Estimates, from a fitted model

Columns: ML-estimated Debye temperature [kelvin]; ML-estimated formation enthalpy [eV/at.]; ML-estimated volume per atom V₀ [Å³]
Ta₀.₉Ti₂.₁Al₀.₈₁C₂ 618 -0.82 12.6
Zn₂₀Al₂Pr 364 -0.18 15.8
IrInZr 249 -0.75 19.0
NbPd4Sb12 230 -0.31 23
hexagonal ISbPt (P6̄m2, #187) 149 -0.38 29
cubic Ir₀.₅₂₂Dy₀.₀₅₈Rh₀.₃₆Se₂ (Pa3̄, #205) 256 -0.52 19.0
Gd3GeO 264 -1.73 22
LiGeAu 214 -0.36 16.4